Rough figures, taken from calculations and perturbed at random

We ran approximate HSE06 on H at an interstitial site and Ge on the Al sublattice side by side in α-Al2O3 in R-3c and found that its 0/-1 ionization level above the VBM is 5.4 eV.

When a vacancy on the La site beside Ca replacing a La atom in rhombohedral perovskite LaAlO3 is calculated with approximate HSE06 (remark: the host may rearrange around Ca_La–v_La(+1); a lower state of Ca_La–v_La(+1) may be missing; the host may rearrange around Ca_La–v_La(0)), the ε(+1/0) − E_V is 0.33 eV.